| Formula | Functional | Remark | Predicted Tauc optical gap [eV] |
|---|---|---|---|
| Te17.5Zr9.4Nb5.5O67.6 glass | ML-r2SCAN with HSE06's shift | a learned potential made the glass; this method failed a lab check | 3.8 |
| La18.6Si10.6B8.7O62.1 glass | ML-r2SCAN with HSE06's shift | a learned potential made the glass; this method failed a lab check | 6.1 |
| amorphous Si62Y18Mg15K5 oxynitride with 45% N | ML-r2SCAN with HSE06's shift | a learned potential made the glass; this method failed a lab check | 4.7 |
| Si19.8B17.6O55.7N6.9 glass | ML-r2SCAN with HSE06's shift | a learned potential made the glass; this method failed a lab check | 6.2 |
| Al22.6Zr16.3O50.1N11 glass | ML-r2SCAN with HSE06's shift | a learned potential made the glass; this method failed a lab check | 4.1 |
| amorphous As38Ba29Se33 | ML-r2SCAN with HSE06's shift | a learned potential made the glass; this method failed a lab check | 1.8 |
| Bi20.5Si6Ta5.3Nb3.5O64.7 glass | ML-r2SCAN with HSE06's shift | a learned potential made the glass; this method failed a lab check | 3.8 |
| Hf23.4Al8.1Ca2.1Si1.8O64.6 glass | ML-r2SCAN with HSE06's shift | a learned potential made the glass; this method failed a lab check | 5.7 |